Machine-learning estimates, not calculations

compound, functional, remark, result
CuPd(110) on Re-ended ReB2(0001) (rhenium diboride structure), ML-r2SCAN+rVV10, "this method has passed no lab check, and failed one on pairs that react", separation work 4.4 J/m^2
Pm3̄m TmTl (100)/Cmcm TiSi₂ (021) junction, ML-r2SCAN+rVV10, -, ideal work of separation (W_sep) 3.1 J/m^2
P63/mmc Zn(0001) on R-3c LaAlO3(0001), ML-r2SCAN+rVV10, this method failed a lab check: work of separation, ideal work of separation (W_sep) 0.7 J/m^2
P3̄m1 NiTe₂ (0001)/Pm3̄n Nb₃Te (111) junction, ML-r2SCAN+rVV10, -, ideal work of separation (W_sep) 2.5 J/m^2
film of Sn (100) on TiO₂ (100) (rutile type), ML-r2SCAN+rVV10, this method failed a lab check: a work of adhesion's change between two substrates, separation work 0.5 J/m^2
R3̄m LiCoO₂ (101̄4)/Cc Ga₂Se₃ (010) junction, ML-r2SCAN+rVV10, -, ideal work of separation (W_sep) 0.5 J/m^2
F4̄3m SiC (100)/Pnma ThSe₂ (100) junction, ML-r2SCAN+rVV10, -, ideal work of separation (W_sep) 2.5 J/m^2
Fd3̄m C (111)/R3̄m Ba₂PCl (101̄4) junction, ML-r2SCAN+rVV10, -, ideal work of separation (W_sep) 1.6 J/m^2
Fm3̄m Al (100)/Cmcm NbB (001) junction, ML-r2SCAN+rVV10, -, ideal work of separation (W_sep) 3.7 J/m^2
Im3̄m Cs (111)/R3̄c Ga₂O₃ (0001) junction, ML-r2SCAN+rVV10, this method failed a lab check: work of separation, ideal work of separation (W_sep) 1.4 J/m^2
Fm-3m PtSn2(111) on R32 Ni3S2(21-31), ML-r2SCAN+rVV10, -, ideal work of separation (W_sep) 0.9 J/m^2
Pm3̄m PrHg (100)/P6/mmm ZrB₂ (0001) junction, ML-r2SCAN+rVV10, -, ideal work of separation (W_sep) 4 J/m^2